Machine-learning estimates, not calculations

formula, space group, case, functional, remark, result
alpha-Al2O3, R-3c, Fe on Al's site next to interstitial Cu, surrogate HSE06, shallow levels aren't counted, (2-/3-) charge transition level above the VBM 8.08 eV
monoclinic hafnium oxide, "P2₁/c, monoclinic", C-Co pair (C_Hf–Coᵢ), estimated HSE06, shallow levels aren't counted, (3-/4-) charge transition level above the VBM 5.16 eV
monoclinic zirconia, -, Cl-S pair (Cl_O–S_O), ML-predicted HSE06, shallow levels aren't counted, (1+/0) charge transition level above the VBM 4.82 eV
4H-silicon carbide, "P6₃mc, hexagonal", Be-Fe pair (Be_Si–Fe_Si), estimated HSE06, shallow levels aren't counted, (1-/2-) charge transition level above the VBM 1.42 eV
GaN (gallium nitride), -, Re-Ga pair (Re_Ga–Gaᵢ), ML-predicted HSE06, shallow levels aren't counted, (5+/4+) charge transition level above the VBM 0.18 eV
h-BN, P63/mmc, S on N's site next to Y on B's site, ML-estimated HSE06, shallow levels aren't counted, (1+/0) charge transition level above the VBM 3.85 eV
anatase titanium dioxide, -, N-Na pair (N_O–Na_Ti), estimated HSE06, shallow levels aren't counted, (2+/1-) charge transition level above the VBM 2.55 eV